# A fitted model's guesses for real and hypothetical materials (not calculations)

Task: estimate the ML-r²SCAN+rVV10 with HSE06 band edges result for YAg(110) on a La2O2Se(0001) substrate (remark: this method failed a lab check).
Answer: n-type Schottky barrier height 0.61 eV

Task: estimate the ML-r²SCAN+rVV10 with HSE06 band edges result for NbGe2(10-10) on a SrSe(100) substrate (remark: this method failed a lab check).
Answer: n-type Schottky barrier height 0.88 eV

Q: What does ML-r²SCAN+rVV10 with HSE06 band edges give for Zr(10-11) on a Si3Ge(110) [diamond structure (100)] substrate, coincidence cell 2 (remark: this method failed a lab check)?
A: The n-type Schottky barrier height is 0.35 eV.

Q: What does ML-r²SCAN+rVV10 with HSE06 band edges give for YCu5(0001) on a SrCaSn(001) substrate (remark: this method failed a lab check)?
A: The n-type Schottky barrier height is 0.43 eV.

Q: What does ML-r²SCAN+rVV10 with HSE06 band edges give for Pm-3m LaCd(111) on Pm-3m RbCaF3(100), fit 3 (remark: this method failed a lab check)?
A: The n-type Schottky barrier height is 1.07 eV.

Q: What does ML-r²SCAN+rVV10 with HSE06 band edges give for Na(110) on a RuSb2(101) substrate (remark: this method failed a lab check)?
A: The n-type Schottky barrier height is 0.35 eV.

Q: What does ML-r²SCAN+rVV10 with HSE06 band edges give for Mo(110) on a SrSi6N8(100) substrate (remark: this method failed a lab check)?
A: The n-type Schottky barrier height is 1.64 eV.

Task: estimate the ML-r²SCAN+rVV10 with HSE06 band edges result for I4/mcm Mo5Si3(110) on Fm-3m LiCl(100) (remark: this method failed a lab check).
Answer: n-type Schottky barrier height 3.56 eV

Q: What does ML-r²SCAN+rVV10 with HSE06 band edges give for LaSn3(100) on a CdF2(111) substrate (remark: this method failed a lab check)?
A: The n-type Schottky barrier height is 0.08 eV.

Q: What does ML-r²SCAN+rVV10 with HSE06 band edges give for Fm-3m TiN(100) on P63/mmc YCuO2(10-10) (remark: this method failed a lab check)?
A: The n-type Schottky barrier height is 1.18 eV.

Task: estimate the ML-r²SCAN+rVV10 with HSE06 band edges result for MnPt(110) on an AgIn5Se8(001) substrate (remark: this method failed a lab check).
Answer: n-type Schottky barrier height 0.30 eV

Task: estimate the ML-r²SCAN+rVV10 with HSE06 band edges result for Ca(100) on a ZnTe(100) substrate (remark: this method failed a lab check).
Answer: n-type Schottky barrier height 0.81 eV